cubic Ru$_3$Rh (#225), paired Ru-on-Rh and Rh-on-Ru antisites, charge: 0
functional: ML-r2SCAN meta-GGA
formation energy of a close antisite pair: -0.07 eV

tetragonal YMg$_2$In$_3$ (#123), paired Mg-on-In and In-on-Mg antisites, charge: 0
functional: ML-r2SCAN meta-GGA
formation energy of a close antisite pair: 0.39 eV

orthorhombic Mg$_5$Al$_2$ (#72), paired Al-on-Mg and Mg-on-Al antisites, charge: 0
functional: ML-r2SCAN meta-GGA
formation energy of a close antisite pair: 0.56 eV

tetragonal Sc$_{11}$ThN$_{12}$ (#123), paired Th-on-Sc and Sc-on-Th antisites, charge: 0
functional: ML-r2SCAN meta-GGA
formation energy of a close antisite pair: -0.10 eV

Ca2Mg5Be5P8 (P63mc), P and Ca on each other's sites, charge: 0
functional: ML-r²SCAN+rVV10
formation energy of a close antisite pair: 5.04 eV

tetragonal TiTa$_2$Mo (#123), paired Ta-on-Mo and Mo-on-Ta antisites, charge: 0
functional: ML-r2SCAN meta-GGA
formation energy of a close antisite pair: -0.05 eV

monoclinic Mn$_7$Te$_2$ (#14), paired Mn-on-Te and Te-on-Mn antisites, charge: 0
functional: ML-r2SCAN meta-GGA
formation energy of a close antisite pair: 1.47 eV

orthorhombic WRh (#65), paired Rh-on-W and W-on-Rh antisites, charge: 0
functional: ML-r2SCAN meta-GGA
formation energy of a close antisite pair: 1.09 eV

TiAl3-type TaGa$_3$, paired Ga-on-Ta and Ta-on-Ga antisites, charge: 0
functional: ML-r2SCAN meta-GGA
formation energy of a close antisite pair: 3.16 eV

cubic Mg$_6$Ni$_{12}$As$_2$O$_{17}$ (#216), paired Ni-on-Mg and Mg-on-Ni antisites, charge: 0
functional: ML-r2SCAN meta-GGA
formation energy of a close antisite pair: 0.16 eV

Ag2Si3 (P63/mmc), Ag and Si on each other's sites, charge: 0
functional: ML-r2SCAN meta-GGA
formation energy of a close antisite pair: 0.72 eV

monoclinic Y$_8$GeSi$_7$ (#5), paired Y-on-Ge and Ge-on-Y antisites, charge: 0
functional: ML-r2SCAN meta-GGA
formation energy of a close antisite pair: 4.30 eV

orthorhombic VPd$_2$ (#71), paired Pd-on-V and V-on-Pd antisites, charge: 0
functional: ML-r2SCAN meta-GGA
formation energy of a close antisite pair: 0.75 eV

monoclinic Y$_3$BiO$_3$ (#12), paired Bi-on-Y and Y-on-Bi antisites, charge: 0
functional: ML-r2SCAN meta-GGA
formation energy of a close antisite pair: 6.11 eV

monoclinic AuSb$_4$ (#14), paired Au-on-Sb and Sb-on-Au antisites, charge: 0
functional: ML-r2SCAN meta-GGA
formation energy of a close antisite pair: 1.02 eV

rhombohedral tungsten sulfoselenide (#160), paired S-on-Se and Se-on-S antisites, charge: 0
functional: ML-r²SCAN+rVV10
formation energy of a close antisite pair: -0.11 eV

rhombohedral Rb$_2$MgO$_2$ (#146), paired Mg-on-Rb and Rb-on-Mg antisites, charge: 0
functional: ML-r2SCAN meta-GGA
formation energy of a close antisite pair: 1.86 eV

cubic NbIr$_3$ (#221), paired Ir-on-Nb and Nb-on-Ir antisites, charge: 0
functional: ML-r2SCAN meta-GGA
formation energy of a close antisite pair: 3.78 eV

tetragonal RaSr$_3$Ti$_4$O$_{12}$ (#107), paired Ra-on-Sr and Sr-on-Ra antisites, charge: 0
functional: ML-r2SCAN meta-GGA
formation energy of a close antisite pair: -0.05 eV

monoclinic vanadyl molybdate (#8), paired Mo-on-V and V-on-Mo antisites, charge: 0
functional: ML-r²SCAN+U
formation energy of a close antisite pair: -0.17 eV

orthorhombic Tl$_2$HgInF$_7$ (#74), paired In-on-Hg and Hg-on-In antisites, charge: 0
functional: ML-r2SCAN meta-GGA
formation energy of a close antisite pair: 0.24 eV

MgHfO3 (Pnma), Hf and Mg on each other's sites, charge: 0
functional: ML-r2SCAN meta-GGA
formation energy of a close antisite pair: 0.97 eV

hexagonal SrZn$_3$As$_3$ (#194), paired Zn-on-As and As-on-Zn antisites, charge: 0
functional: ML-r2SCAN meta-GGA
formation energy of a close antisite pair: 1.86 eV

monoclinic CaY$_2$PtO$_6$ (#8), paired Pt-on-Y and Y-on-Pt antisites, charge: 0
functional: ML-r2SCAN meta-GGA
formation energy of a close antisite pair: 2.52 eV

tetragonal CaPt$_2$PdAl (#119), paired Al-on-Pd and Pd-on-Al antisites, charge: 0
functional: ML-r2SCAN meta-GGA
formation energy of a close antisite pair: 0.57 eV

Sr3Fe (P63/mmc), Fe and Sr on each other's sites, charge: 0
functional: ML-r2SCAN meta-GGA
formation energy of a close antisite pair: 2.85 eV

triclinic BaAuS$_6$ (#2), paired Ba-on-Au and Au-on-Ba antisites, charge: 0
functional: ML-r²SCAN+rVV10
formation energy of a close antisite pair: 2.34 eV

O4 Pu1 Yb1 (R-3m, no. 166), Pu–Yb antisite pair, charge: 0
functional: ML-r²SCAN+U
formation energy of a close antisite pair: 1.10 eV

hexagonal CaNiO$_3$ (#186), paired Ca-on-Ni and Ni-on-Ca antisites, charge: 0
functional: ML-r2SCAN meta-GGA
formation energy of a close antisite pair: 4.66 eV

triclinic La$_3$NbO$_7$ (#2), paired La-on-Nb and Nb-on-La antisites, charge: 0
functional: ML-r2SCAN meta-GGA
formation energy of a close antisite pair: 1.48 eV

quadruple perovskite calcium copper ruthenate, paired Cu-on-Ru and Ru-on-Cu antisites, charge: 0
functional: ML-r2SCAN meta-GGA
formation energy of a close antisite pair: 1.43 eV

orthorhombic LiSi(ZrO$_3$)(OH) (#31), paired Li-on-Si and Si-on-Li antisites, charge: 0
functional: ML-r2SCAN meta-GGA
formation energy of a close antisite pair: 2.88 eV